All values below are estimates from a machine-learned model of what the named method would give, not calculations or measurements. Some random noise has been added.

Note on interstitial Co bound to a cluster of one Al substituted next to a vacancy in Si (remark: all defects neutral): binding energy of the added interstitial with ML-estimated HSE06 is 3.3 eV.
Here the defect-pair binding energy for an extra O atom between lattice sites paired with Pt at an interstitial site at nearest-neighbour distance in cuprite Cu2O (remark: all defects neutral) is given by ML-estimated HSE06 as 1.73 eV.
The ML-estimated r2SCAN work of separation (relaxed separated slabs minus the joined interface, per unit area, with the impurity on its preferred side) for the Al(111)/AlN(10-10) (wurtzite structure) boundary decorated with S at a coverage of 0.89 ML (remark: not checked against measurements) is 1.0 J/m2.
For NiAl(110) bonded to TiO2-ended cubic perovskite-type SrTiO3(001) with 11.0 atoms of S per square nanometre in between (remark: not checked against measurements), the relaxed work of separation at the ML-estimated r2SCAN level of theory is about 0.14 J/m².
Based on ML-estimated r2SCAN+rVV10, the relaxed work of separation for the NiAl(110)-on-FeSi-type CoSi(001) interface carrying O at 0.40 monolayer coverage (remark: this method has passed no lab check, and failed one on pairs that react) is estimated at about 1.1 J/m2.
Within the ML-estimated HSE06 approximation, the defect-pair binding energy (all species neutral, positive for attraction) for the 1NN complex of Al occupying one Ga site with the Co_i defect in Ga2O3 (C2/m) takes the value about 0.7 eV.
For the nearest-neighbour configuration of a substitutional Mn atom and one Zr atom in an interstitial position in germanium (remark: all defects neutral), the ML-estimated HSE06 binding energy is 2.4 eV.
Based on ML-estimated r2SCAN+rVV10, the work of separation after relaxation for HfO2(001) (tetragonal zirconia structure) coated with Ta(110), with 10.5 H atoms per square nanometre at the boundary (remark: this method failed a lab check: a work of adhesion's change between two substrates) is estimated at about 1.5 J/m2.
Evaluating the segregation energy for an interstitial Ru atom at the buried interface of Cr3Si-covered Si(001) (remark: an idealized interface) with ML-estimated r2SCAN gives -2.82 eV.
